film of WC(11-20) on Y₃TaO₇(110)
functional: ML-r2SCAN+rVV10 with HSE06 band edges
remark: this method failed a lab check
E_c − E_F at the interface: 1.23 eV

film of Mo₂GaC(0001) on AgCoO₂(0001)
functional: ML-r2SCAN+rVV10 with HSE06 band edges
remark: this method failed a lab check
E_c − E_F at the interface: 1.51 eV

film of FePt(001) on LaNbO₄(010)
functional: ML-r2SCAN+rVV10 with HSE06 band edges
remark: this method failed a lab check
E_c − E_F at the interface: 0.82 eV

film of LiPd(10-11) on Te(10-10)
functional: ML-r2SCAN+rVV10 with HSE06 band edges
remark: this method failed a lab check
E_c − E_F at the interface: 0.24 eV

Pm-3m ScPt(110) on P63/m Ba4Ta2O9(0001)
functional: ML-r2SCAN+rVV10 with HSE06 band edges
remark: this method failed a lab check
E_c − E_F at the interface: 1.22 eV

film of β-MoTe₂(001) on KCl(100)
functional: ML-r2SCAN+rVV10 with HSE06 band edges
remark: this method failed a lab check
E_c − E_F at the interface: 4.00 eV

film of Mo₃B₂(110) on cubic CdS(110)
functional: ML-r2SCAN+rVV10 with HSE06 band edges
remark: this method failed a lab check
E_c − E_F at the interface: -0.02 eV

film of PrH₂(111) on PbSe(111)
functional: ML-r2SCAN+rVV10 with HSE06 band edges
remark: this method failed a lab check; 4f levels left out
E_c − E_F at the interface: -0.60 eV

film of Mn₂Au(001) on hexagonal CdS(11-20)
functional: ML-r2SCAN+rVV10 with HSE06 band edges
remark: this method failed a lab check
E_c − E_F at the interface: 0.09 eV

Fd-3m LaPt2(110) on Pmc21 ScAlN2(100) [wurtzite (11-20)], fit 2
functional: ML-r2SCAN+rVV10 with HSE06 band edges
remark: this method failed a lab check
E_c − E_F at the interface: 2.09 eV

film of PaN(100) on monoclinic Ga₂O₃(100)
functional: ML-r2SCAN+rVV10 with HSE06 band edges
remark: this method failed a lab check
E_c − E_F at the interface: -0.13 eV

film of ZrGe(110) on Sm₂O₂S(0001), fit 2
functional: ML-r2SCAN+rVV10 with HSE06 band edges
remark: this method failed a lab check; 4f levels left out
E_c − E_F at the interface: 1.04 eV

film of Ti(0001) on ThCl₄(101)
functional: ML-r2SCAN+rVV10 with HSE06 band edges
remark: this method failed a lab check
E_c − E_F at the interface: 0.77 eV

Fm-3m Yb(110) on I41/amd ZrSiO4(110)
functional: ML-r2SCAN+rVV10 with HSE06 band edges
remark: this method failed a lab check
E_c − E_F at the interface: 1.15 eV

film of Cu(110) on AlGaN₂(010) [wurtzite (10-10)], fit 2
functional: ML-r2SCAN+rVV10 with HSE06 band edges
remark: this method failed a lab check
E_c − E_F at the interface: 2.20 eV

Pnma Ru2Si(010) on 4H SiC(10-10)
functional: ML-r2SCAN+rVV10 with HSE06 band edges
remark: this method failed a lab check
E_c − E_F at the interface: 1.73 eV

film of Pr(0001) on CuPN₂(101)
functional: ML-r2SCAN+rVV10 with HSE06 band edges
remark: this method failed a lab check; 4f levels left out
E_c − E_F at the interface: 1.76 eV

film of NbAs₂(20-1) on BaS(100)
functional: ML-r2SCAN+rVV10 with HSE06 band edges
remark: this method failed a lab check
E_c − E_F at the interface: 1.68 eV

film of Zr₂Se(010) on ZnGeN₂(100)
functional: ML-r2SCAN+rVV10 with HSE06 band edges
remark: this method failed a lab check
E_c − E_F at the interface: 0.99 eV

film of Au(110) on InNbO₄(010)
functional: ML-r2SCAN+rVV10 with HSE06 band edges
remark: this method failed a lab check
E_c − E_F at the interface: 1.87 eV

film of ZrIr₃(100) on cubic CdS(100)
functional: ML-r2SCAN+rVV10 with HSE06 band edges
remark: this method failed a lab check
E_c − E_F at the interface: 0.76 eV

film of LaH₂(111) on AgGaTe₂(110)
functional: ML-r2SCAN+rVV10 with HSE06 band edges
remark: this method failed a lab check
E_c − E_F at the interface: 0.20 eV

P63/mmc Ta2AlC(0001) on P-4m2 AlGaAs2(100) [zincblende (110)]
functional: ML-r2SCAN+rVV10 with HSE06 band edges
remark: this method failed a lab check
E_c − E_F at the interface: 0.56 eV

film of Cu(100) on Ag₂ZnSnS₄(110)
functional: ML-r2SCAN+rVV10 with HSE06 band edges
remark: this method failed a lab check
E_c − E_F at the interface: 0.31 eV